Surrogate-model predictions

At the surrogate DFT-HSE06 level, H_i-In_Al in theta-alumina shows a binding energy of the complex (neutral pair from neutral constituents, positive means attraction) of 0.15 eV.
According to ML-predicted DFT-HSE06, Se on Ge's site next to interstitial Co in zinc-blende SiGe in F-43m (an ordered alloy) has a binding energy of the complex (Se_Ge^{•} + Co_i^{•} → (Se_Ge-Co_i)^{••}, positive means attraction) of -0.06 eV.
At the ML-DFT-HSE06 level, Cr_i-C_i in B4 zinc oxide shows a binding energy of the complex (neutral pair from neutral constituents, positive means attraction) of 1.05 eV.
At the surrogate DFT-HSE06 level, F_i-Te_Se in 2H-tungsten diselenide shows a binding energy of the complex (Te_Se^{×} + F_i′ → (Te_Se-F_i)′, positive means attraction) of 0 eV.
According to estimated DFT-HSE06, Mn_i-C_i in diamond cubic silicon in Fd-3m has a binding energy of the complex (neutral pair from neutral constituents, positive means attraction) of 2.25 eV.
According to ML-estimated DFT-HSE06, Zn_Si-P_Si in zircon-type hafnium silicate has a binding energy of the complex (p-type limit, E_F = E_v, positive means attraction) of -0.24 eV.
At the ML-DFT-HSE06 level, F_i-Ag_B in zinc-blende boron arsenide shows a binding energy of the complex (Ag_B^{•} + F_i′ → (Ag_B-F_i)^{×}, positive means attraction) of 1.15 eV.
At the estimated DFT-HSE06 level, F_i-Y_In in bixbyite indium oxide shows a binding energy of the complex (neutral pair from neutral constituents, positive means attraction) of 0.48 eV.